Machine-learning estimates, not calculations

P63/mmc Ti(10-10) on C2/c YNbO4(010) / surrogate r2SCAN+rVV10 (remark: this method failed a lab check: work of separation) / work of separation: 2.37 J m-2
tetragonal CuInSe₂(110)/cubic SrTiO₃(100) / surrogate r2SCAN+rVV10 / work of separation: 0.65 J m-2